Properties predicted by machine learning for real and hypothetical materials:

Calculations on orthorhombic manganese nickel germanide MnNi2Ge3 [Pnma] with ML-DFT-r2SCAN yield a maximum on-site magnetic moment of 3.34 μB.